Rough figures, taken from calculations and perturbed at random

At the approximate HSE level, As on N's site next to P on N's site in wurtzite GaN (P63mc) shows a (+/0) charge transition level above the VBM of 1.1 eV.
According to approximate r²SCAN, boron diffusing interstitially in ordered Si0.5Ge0.5 (No. 216) (ordered zinc-blende, q=+1) has a three-dimensional migration energy of 1.19 eV.